# Values estimated by a neural network for known or invented materials (not calculations)

[ML-r2SCAN meta-GGA] La3Hf4TiIn12Pd2 (P-62m): ε_2 at 633 nm = 23.4
[ML-r2SCAN meta-GGA] Hf9W4Co (P4/m): ε_2 at 633 nm = 20.9